# Values estimated by a neural network for real and hypothetical materials

Within ML-GGA-PBEsol, Na2V2O7 (space group I-4m2) is found to have a predicted band gap of 2.0 eV.
Within ML-r²SCAN, Ba3Br2O5W (space group No. 63) is found to have a CBM effective mass of 3 m_e.
Am2I2Si (space group No. 166) was studied in ML-r²SCAN, where its bulk elastic modulus equals 16 GPa.
PbSc2(As2O7)2 (space group P-1) was studied in ML-r²SCAN+U, where its valence-band hole effective mass equals 6 m_e.
Within ML-r²SCAN, the (112) surface plane of Hf4P2Sn (space group No. 63) is found to have a surface formation energy of 1.4 J/m2.
GaIn7La24O48 (space group No. 8) was studied in ML-r²SCAN, where its r2SCAN-calculated ε_inf equals 4.1.
Cs2LiO4Ta (space group No. 70) was studied in ML-r²SCAN and r²SCAN+rVV10, where its ε(0) equals 8.
Within ML-r²SCAN+rVV10, the (0001) surface of InAs2Ca4 (space group R-3m) is found to have a surface formation energy of 0.5 J/m2.
Within ML-r²SCAN, NbCo2Ga on In2AsP(110) is found to have an energy per unit interface area of 1.3 J/m2.
β-Al1.5Ga0.5O3/β-Al0.75Ga1.25O3 on β-Al1.25Ga0.75O3(−201) was studied in an ML model of a dielectric-dependent hybrid + spin-orbit coupling (remark: this method failed a lab check), where its conduction band offset of β-Al0.75Ga1.25O3 with respect to β-Al1.5Ga0.5O3 equals -0.7 eV.
Within ML-r²SCAN+rVV10, Si6H8ClFO (space group P21/c) is found to have a predicted band gap of 3.5 eV.
S-As-Ge glass (26 at.% As and 25 at.% Ge, balance S) was studied in ML-r²SCAN with HSE06's shift (remark: a learned potential made the glass; this method failed a lab check), where its predicted Eg (Tauc) equals 1.6 eV.
Ba2N2O2W (space group No. 62) was studied in ML-r²SCAN, where its high-frequency dielectric constant equals 4.3.
As3Si (space group No. 11) was studied in ML-r²SCAN and r²SCAN+rVV10, where its high-frequency dielectric constant equals 10.
Within ML-r²SCAN+rVV10 with HSE06 band edges, the tellurium vacancy (V_{Te}) in BaCuGdTe5Zn2 (space group No. 1) (growth conditions giving the lowest defect formation energy) (remark: further charges may be stable) is found to have a midgap formation energy of 2.5 eV.
BaMg2O2S2Sr (space group No. 6) was studied in ML-r²SCAN+rVV10 (remark: without LO-TO splitting), where its highest Γ-point phonon frequency equals 570 cm-1.
Within ML-r²SCAN, YF3 (space group Fm-3m) is found to have a r2SCAN-calculated ε_inf of 2.3.
Within ML-HSE06 + spin-orbit coupling, GaAs0.5625Sb0.4375/In0.4375Al0.5625As0.875P0.125 on a (110) Ge substrate (remark: this method failed a lab check) is found to have a conduction band offset of In0.4375Al0.5625As0.875P0.125 with respect to GaAs0.5625Sb0.4375 of 0.0 eV.
The (301) surface plane of Ir4Mn5 (space group No. 139) was studied in ML-r²SCAN, where its surface formation energy equals 2.1 J/m2.
Within ML-r²SCAN+rVV10, CaGeIrNi2Si (space group No. 156) is found to have a modulus of rigidity (G) of 61 GPa.
Within an ML model of a dielectric-dependent hybrid + spin-orbit coupling, K0.5Na0.5TaO3/KTa0.75Nb0.25O3 on SrTiO3(001) (remark: this method failed a lab check) is found to have a conduction band offset of KTa0.75Nb0.25O3 with respect to K0.5Na0.5TaO3 of -0.4 eV.
Within ML-r²SCAN, the neutral yttrium vacancy (V_{Y}) in CuLaYZn (space group No. 99) (yttrium-rich environment) is found to have a formation energy E_f of 2.1 eV.
hafnium boron oxide glass (B/(Hf+B) = 0.48) was studied in ML-r²SCAN with HSE06's shift (remark: a learned potential made the glass; this method failed a lab check), where its predicted Eg (Tauc) equals 5.9 eV.
Within ML-r²SCAN, a dilute Ti solute in Au (space group Fm-3m) is found to have an impurity solution energy relative to its pure element of -1.2 eV.
the monolayer ZrS3/Cu(111) interface was studied in ML-r²SCAN+rVV10 with HSE06 band edges (remark: this method failed a lab check), where its electron injection barrier equals 0.2 eV.
The (321) surface plane of CoNb3PaZr (space group No. 223) was studied in ML-r²SCAN, where its vacuum work function equals 3.5 eV.
ScIr/Si(001), with Be segregation was studied in ML-r²SCAN, where its energy per unit interface area equals 0.6 J/m2.
Within ML-r²SCAN, SiZrON glass (31.7 at.% Si, 3.5 at.% Zr, 53.1 at.% O and 11.7 at.% N) (remark: a learned potential made the glass) is found to have a dielectric constant κ (static) of 5.5.
InKO12P4 (space group No. 4) was studied in ML-r²SCAN, where its predicted band gap equals 5.5 eV.
The Pb–Zr antisite pair in Pb2Pd9Zr (space group No. 166) (charge: 0) was studied in ML-r²SCAN, where its energy cost of swapping two nearby atoms equals 0.5 eV.
Ir3Si (space group No. 82) was studied in ML-r²SCAN, where its ΔHf equals -0.3 eV atom⁻¹.
Pt3Sn(111) on MoN(10−10) (δ-MoN structure) was studied in ML-r²SCAN+rVV10 (remark: this method failed a lab check), where its interface separation energy equals 2.3 J/m2.